{"compound": "Ni2Ge/Si(111) metal-semiconductor junction, with Sc segregation", "method": "ML-r2SCAN with HSE06 band edges", "remark": "this method failed a lab check", "Schottky barrier to the conduction band [eV]": 0.36}
{"compound": "hexagonal Ac4Ti3O12", "space_group": "P63", "method": "ML-HSE06", "ε_inf": 4.52}
{"compound": "Cu(001)/NaF(001) interface", "method": "ML-r2SCAN+rVV10", "remark": "this method failed a lab check", "separation work [J/m²]": 0.38}
{"compound": "rhombohedral Ca2La2MgTi3O12", "space_group": "R-3", "system": "(11-26) surface", "method": "ML-r2SCAN", "E_vac − E_VBM [eV]": 6.11}
{"compound": "tetragonal Rb2BaZnPH3", "space_group": "P4/nmm", "method": "ML-r2SCAN", "high-frequency dielectric constant ε_∞ (r2SCAN)": 4.31}
{"compound": "Ag(110) grown on BaZnOS(110), fit 2", "method": "ML-r2SCAN+rVV10", "remark": "this method failed a lab check", "ideal work of separation (W_sep) [J/m²]": 1.17}
{"compound": "In0.1875Al0.1875Ga0.625As/Cd0.9375Mg0.0625S0.9375Te0.0625 interface grown on In0.9375Ga0.0625P(001)", "method": "ML-HSE06 + spin-orbit coupling", "remark": "this method failed a lab check", "CBM of the second layer relative to the first layer [eV]": -0.26}
{"compound": "hexagonal MgTe", "space_group": "P6422", "system": "H in an interstitial position", "method": "an ML model of the study of a defect (r2SCAN+rVV10, against HSE06's band edges)", "remark": "further charges may be stable", "formation energy of the defect with the Fermi level at mid-gap, under growth conditions that favour it [eV]": 1.71}
{"compound": "Ba0.5Sr0.5HfO3/BaHf0.25Ti0.75O3 interface grown on KNbO3(001)", "method": "an ML model of a dielectric-dependent hybrid + spin-orbit coupling", "remark": "this method failed a lab check", "CBM of the second layer relative to the first layer [eV]": -2.06}
{"compound": "YScO3/Ba0.5Pb0.5TiO3 interface grown on Ba0.5Sr0.5Sn0.25Ge0.75O3(001)", "method": "an ML model of a dielectric-dependent hybrid + spin-orbit coupling", "remark": "this method failed a lab check", "VBM of the first layer relative to the second layer [eV]": -0.86}
{"compound": "amorphous As58Y37Sr5 oxide", "method": "ML-r2SCAN", "remark": "a learned potential made the glass", "ΔE_form [eV/atom]": -2.64}
{"compound": "CuZn/diamond(100) metal-semiconductor junction", "method": "ML-r2SCAN", "interfacial energy γ [J/m²]": 4.22}
{"compound": "monoclinic Y2Sc3Sn4", "space_group": "P21/c", "method": "ML-r2SCAN", "estimated energy band gap [eV]": 0.00}
{"compound": "triclinic KGaSn2F8", "space_group": "P-1", "system": "temperature: 300", "method": "ML-r2SCAN", "isotope-pure κ_ph at T = 300 K, averaged over directions (BTE, r2SCAN) [W m-1 K-1]": 0.86}
{"compound": "monoclinic Tl3CeBi2Te6", "space_group": "C2/m", "method": "ML-HSE06", "estimated energy band gap [eV]": 1.29}
{"compound": "orthorhombic Li5AlTe4", "space_group": "Pmmn", "method": "ML-r2SCAN", "ΔE_f [eV/atom]": -1.04}